Approximate values: calculated results with some random noise added.

For reference, the approximate r2SCAN+rVV10 with HSE06 band edges conduction band lineup (film measured from the substrate) for the Fm-3m AgBr(100)/I4/mcm SrS2(112) heterojunction is about -0.9 eV.
In this work, the conduction band lineup (second layer measured from the first layer) for the junction between InxGa1−xAs (x = 0.125) and InxGa1−xAs (x = 0.25) grown on GaAs(001) at the approximate HSE06 + spin-orbit coupling level is about 0.0 eV.
The approximate DFT (r2SCAN) prediction for the partition energy in AlAs relative to GaAs of substitutional Bi on the As site at the AlAs/GaAs(001) interface (1.56×10¹⁴ atoms/cm²) is about 0.4 eV.
Note on Fm-3m Co2FeAl(111) grown on P63/mmc Ta3AlC2(0001): ideal work of separation with approximate r2SCAN+rVV10 is about 4.62 J m-2.
Property: association energy for Ti(Al)^0 + H(i)^+ → (Ti(Al)-H(i))^+ (energy cost of separating the pair); system: a H–Ti defect pair (H(i)–Ti(Al)) in alpha-Al2O3 (R-3c); approximate hybrid DFT (HSE06) value: about 0.2 eV.
The short answer is that the approximate DFT (r2SCAN) work of adhesion W_ad for rigid separation for crystalline ZrN on amorphous HfSiO4 with 7 O/nm² between them (remark: a learned potential made the glass) is about 3.1 J m-2.
Note that the approximate DFT (r2SCAN) E_seg (relative to bulk GaAs) for substitutional Bi on the As site at the Al0.25Ga0.75As/GaAs(001) interface (0.78×10¹⁴ atoms/cm²) is about -0.04 eV.
If approximate PBE0 is used for a Si–Mg defect pair (Si(Hf)–Mg(Hf)) in o-HfO2 (Pca21) (remark: the host may rearrange around Mg_Hf–Si_Hf(0); the host may rearrange around Mg_Hf(0)), the resulting association energy for Mg(Hf)^0 + Si(Hf)^0 → (Mg(Hf)-Si(Hf))^0 (energy cost of separating the pair) is 1.71 eV.
With approximate HSE06 + spin-orbit coupling, the valence band lineup (first layer measured from the second layer) for InAs0.625Sb0.375/In0.0625Al0.25Ga0.6875Sb on GaSb(001) (remark: a layer has next to no gap) is about -0.1 eV.
For reference, the approximate HSE06 + spin-orbit coupling change in n-type Schottky barrier height for Sb substituting for Si in plane 3 (site 1, 4 Si neighbors) at the a-Mo0.33Si0.67/Si interface, sample 4 is -0.79 eV.
When WS2/MoTe2 bilayer (remark: this method failed a lab check: barrier for holes) is treated with approximate r2SCAN+rVV10 with HSE06 band edges, the valence band lineup (bottom layer measured from the top layer) is 0.48 eV.
Our approximate DFT (r2SCAN) estimate of the segregation energy at the most favorable site for germanium in platinum at 650 K is -1.34 eV.
Approximate hybrid DFT (HSE06) puts the association energy for neutral defects (energy cost of separating the pair) for a Ga–Ga defect pair (Ga(Sn)–Ga(Sn)) in rutile SnO2 (P42/mnm) at about 0.50 eV.
System: Sb substituting for Ge or Si at the interface of Ge grown on Si0.25Ge0.75(001) (1.59×10¹⁴ atoms/cm²) (remark: the alloy is an ordered stand-in); functional: approximate hybrid DFT (HSE06); energy change on moving the impurity from bulk germanium to the interface: -0.10 eV.
